AsTeSe glass (atomic ratio As:Te:Se = 16:51:33) by ML-HSE (remark: a learned potential made the glass) -> estimated gap without tail states 1.42 eV
amorphous Hf55Zr32Al13 oxide by ML-r²SCAN with HSE06's shift (remark: a learned potential made the glass; this method failed a lab check) -> estimated optical band gap (Tauc) 5.31 eV